Estimates, from a fitted model

# ML-estimated formation enthalpy [eV/atom]
Gd2Zr3Nb6Cd6: -0.15
Fe8 W1: 0.04
Eu2 S7 Si2: -1.47
Ir2 Pd7 (C2/m): 0.08
F6 Li2 Si1: -3.43
Mn1 P2: -0.46
N5 Y6: -1.78
Co2 Ga5 (P6₃/mmc): -0.27
pyrochlore Y₂Zr₂O₇: -3.84
H1 Sn1: 0.15
Ag7 Ge3 Se2 Te9 Tl1: -0.16
Eu1 Si1: -0.72
B10 K2 O17 Tl2: -2.45
Co7 Ge1 O12: -1.36
PAg: -0.02
Ti5SiC2: -0.87
H2 I1 Na1 O2: -1.09
YAgF4: -3.32
Cl17 Re1 Se2 Ta1: -0.81
Br1 F2 O2 Rb1: -1.16
Sr3IrO6: -2.31
SrDy2PdO5: -3.04
F2 N1 O4 Rb1 S2: -1.39
Bi2 O6 Se1: -1.11